ML-r2SCAN predicts that PtSi on top of O-terminated diamond(111) has an interface energy of -4.16 J/m².

ML-HSE06 gives the (10-14) surface of Sr2LaSbO6 (space group R-3) (from the bulk band edges) an ionization potential of 6.68 eV.

ML-r2SCAN with HSE06 band edges gives Al-site Ir (Ir_Al) in NbAl3Ca3Si2O14 (space group P321) (remark: further charges may be stable) a transition level above valence band (0/-1) of 4.16 eV.

ML-r2SCAN+rVV10 predicts that Sn7Ba13Sb13 (space group C2) has a plasma frequency of 1.02 eV.

ML-r2SCAN gives Sr2YPd4Sn3 (space group P-4m2) a plasma frequency of 3.36 eV.

ML-r2SCAN predicts that GaYSe3 (space group Pm) has an electronic permittivity by r2SCAN of 6.19.

ML-r2SCAN predicts that the Hf3LiN4(210) surface (space group Pm-3m) has a work function of 2.72 eV.

ML-r2SCAN+rVV10 gives hexagonal InN(11-20) on a bcc Nb(110) substrate (remark: this method failed a lab check) a work of separation of 3.56 J/m².

ML-r2SCAN+rVV10 gives the TiSe2–1L-Bi2Te3 interface a unrelaxed work of separation of 0.25 J/m².

ML-r2SCAN with hybrid band edges predicts that amorphous Si0.7Ge0.3O2 on 4H-SiC (remark: a learned potential made the glass; this method failed a lab check) has an electron barrier of 1.92 eV.

ML-r2SCAN+rVV10 predicts that amorphous Ta74Ge18Al8 oxide (remark: a learned potential made the glass) has a Young's modulus of 87 GPa.

ML-r2SCAN gives Mg3Rh3Si8 (space group F-43m) a bulk modulus of 128 GPa.